# Predictions of a model fitted to DFT for materials that may not exist (not calculations)

Task: estimate the ML-r2SCAN result for Mo15Re (space group Pm-3m).
Answer: energy of formation 0.02 eV per atom

Q: What does ML-r2SCAN give for magnesium manganese selenide (MgMnSe₂) (space group R3m)?
A: The energy of formation is -1.20 eV per atom.